Machine-learning estimates, not calculations

1. β-Ga2O3, B on Ga's site next to Ta on Ga's site: ML-HSE06 (remark: shallow levels aren't counted) location of ε(+2/+1) above the valence band edge 3.39 eV